Estimated by a model fitted to DFT

1. hexagonal Pd2Si(0001)/tetragonal Sr2TiO4(110): ML-estimated r²SCAN+rVV10 (remark: this method failed a lab check: work of separation) interface separation energy 1.21 J/m²
2. cubic HfRu(100)/hexagonal BeO(11-20): ML-estimated r²SCAN+rVV10 (remark: this method failed a lab check: work of separation) interface separation energy 2.24 J/m²
3. hexagonal GaN(10-10)/antiperovskite K3OI(100): ML-estimated r²SCAN+rVV10 interface separation energy 1.67 J/m²
4. orthorhombic TiGe2(111)/orthorhombic AgCuS(010): ML-estimated r²SCAN+rVV10 (remark: this method failed a lab check: work of separation) interface separation energy 1.21 J/m²
5. tetragonal TiH2(101)/tetragonal AcOCl(001): ML-estimated r²SCAN+rVV10 (remark: this method failed a lab check: work of separation) interface separation energy 0.26 J/m²
6. fcc Cu(111)/orthorhombic SiSe2(010): ML-estimated r²SCAN+rVV10 (remark: this method failed a lab check: work of separation) interface separation energy 0.48 J/m²
7. I-42d SiO2(110) on Fdd2 Ag2O3(010): ML-estimated r²SCAN+rVV10 interface separation energy 2.04 J/m²
8. orthorhombic AlO2H(100)/trigonal MgCl2(0001): ML-estimated r²SCAN+rVV10 interface separation energy 0.2 J/m²
9. Al(111)/BiOCl(001) (matlockite type) stack: ML-estimated r²SCAN+rVV10 (remark: this method failed a lab check: a work of adhesion's change between two substrates) work of interfacial separation per unit area 0.32 J/m²
10. P-421c Pd4Se(100) on Pnma CaTiO3(001): ML-estimated r²SCAN+rVV10 (remark: this method failed a lab check: work of separation) interface separation energy 1.24 J/m²
11. orthorhombic InS(100)/fluorite-type RaF2(111): ML-estimated r²SCAN+rVV10 interface separation energy 0.89 J/m²
12. cubic Nb3Ge(110)/cubic LaZn(110): ML-estimated r²SCAN+rVV10 interface separation energy 3 J/m²
13. orthorhombic Ag2BaSnS4(001)/tetragonal HgI2(001): ML-estimated r²SCAN+rVV10 interface separation energy 0.23 J/m²
14. monoclinic NbSb2(20-1)/zinc-blende ZnTe(110): ML-estimated r²SCAN+rVV10 (remark: this method failed a lab check: work of separation) interface separation energy 0.4 J/m²
15. CsCl-type HoHg(110)/tetragonal K2PdCl4(001): ML-estimated r²SCAN+rVV10 (remark: this method failed a lab check: work of separation) interface separation energy 1.59 J/m²
16. bcc Mo(110)/trigonal La2O2Se(01-11): ML-estimated r²SCAN+rVV10 (remark: this method failed a lab check: work of separation) interface separation energy 1.54 J/m²
17. hexagonal Tc(0001)/zircon-type YVO4(100): ML-estimated r²SCAN+rVV10 (remark: this method failed a lab check: work of separation) interface separation energy 1.24 J/m²
18. hexagonal La(0001)/chalcopyrite CuInTe2(103): ML-estimated r²SCAN+rVV10 (remark: this method failed a lab check: work of separation) interface separation energy 2.1 J/m²
19. tetragonal CoGa3(001)/orthorhombic FeAl3Si2(100): ML-estimated r²SCAN+rVV10 interface separation energy 2.67 J/m²
20. cubic V3Sb(111)/tetragonal HfO2(101): ML-estimated r²SCAN+rVV10 (remark: this method failed a lab check: work of separation) interface separation energy 2.11 J/m²
21. hexagonal TiB2(10-11)/orthorhombic BaPd(010): ML-estimated r²SCAN+rVV10 interface separation energy 1.43 J/m²
22. tetragonal ZrS(001)/α-NdB3O6(10-1): ML-estimated r²SCAN+rVV10 (remark: this method failed a lab check: work of separation) interface separation energy 0.54 J/m²
23. tetragonal V3B2(110)/tetragonal BaNb4O6(100): ML-estimated r²SCAN+rVV10 interface separation energy 4.12 J/m²
24. Ni(001)/Zr-terminated Zr2SnC(0001) (211 MAX type) stack: ML-estimated r²SCAN+rVV10 (remark: this method has passed no lab check, and failed one on pairs that react) work of interfacial separation per unit area 4.85 J/m²